Rough figures, taken from calculations and perturbed at random

HfZrO4 [Pc], Ga atom occupying a Hf site paired with W in place of one Hf atom, an ordered alloy; approximate HSE06 (remark: a level of Ga_Hf–W_Hf may be missing); binding energy (positive if they attract) (Ga_Hf(-1) + W_Hf(+2) → Ga_Hf–W_Hf(+1)): 0.97 eV
polar orthorhombic HfO2 [Pca21], nearest-neighbour pair of the C-on-O substitution and Sr at a site normally held by Hf; approximate HSE06; ε(-2/-3) − E_V: 3.9 eV
β-Ga2O3, substitutional Li on the Ga site paired with Ti at a site normally held by Ga at nearest-neighbour distance; approximate HSE06; fixed-charge binding energy (q = 0): 0.35 eV
monoclinic ZrO2, N_O substitutional defect in the first coordination shell of interstitial F; approximate HSE06 (remark: N_O–F_i(0) can rearrange into a lower defect; N_O–F_i can rearrange into a lower defect; F_i can rearrange into a lower defect); defect-pair binding energy for N_O(+1) + F_i(-1) → N_O–F_i(0): 1.29 eV
wurtzite AlN [P63mc], S_N-V_N pair; approximate HSE06; binding energy for E_F pinned at mid-gap: -0.55 eV
C-type Y2O3, F on O's site next to Si on Y's site; approximate HSE06; binding energy evaluated at the host's own trapped hole's level: 0.38 eV
α-quartz SiO2, B_Si-Mg_Si pair; approximate HSE06 (remark: the host may rearrange around Mg_Si(0)); binding energy (positive if they attract) (between neutral defects): 3.09 eV
wurtzite GaN, Fe_Ga-P_N pair; approximate HSE06; binding energy (positive if they attract) (Fe_Ga(0) + P_N(0) → Fe_Ga–P_N(0)): 0.22 eV
silicon, Ge_Si-Co_i pair; approximate HSE06 (remark: at or just beyond a band edge in HSE06); transition level above valence band (+1/0): 0.84 eV
4H-carborundum, vanadium dopant on a Si site complexed with Si on the C site; approximate HSE06; pairing energy (isolated defects minus complex) for p-type limit, E_F = E_v: 2.01 eV
β-Si3N4, nearest-neighbor pair of an O_i interstitial and an O interstitial; approximate HSE06 (remark: O_i–O_i can rearrange into a lower defect); E_C − ε(0/-1): 4.14 eV
rutile TiO2, complex of Ga on the Ti site and Mg at a Ti site; approximate HSE06 (remark: sensitive to the host's soft mode; Ga_Ti–Mg_Ti(0) may not be converged); energy released by the reaction Ga_Ti(0) + Mg_Ti(0) → Ga_Ti–Mg_Ti(0): 0.01 eV
zinc-blende ZnS [F-43m], Cl substituting for S in the first coordination shell of the V_S defect; approximate HSE06 (remark: the host may rearrange around Cl_S–v_S(-1)); equilibrium binding energy at the conduction band's bottom: 1.23 eV
InGaZnO4 [P2/m], migration of interstitial bromine, ordered crystalline, charge +1; approximate HSE06; migration enthalpy (along [0 1 0]): 1.29 eV
SiGe [F-43m], interstitial O diffusion, ordered zinc-blende, charge 0; approximate HSE06 (remark: The final single points moved r2SCAN's barrier by -0.16 eV, so it depends on the k-points, or on which electronic state a run finds); migration barrier (in all three dimensions): 2.42 eV
Sc2O3, K_int in charge state +1, bixbyite; approximate r2SCAN; migration barrier (in all three dimensions): 2.15 eV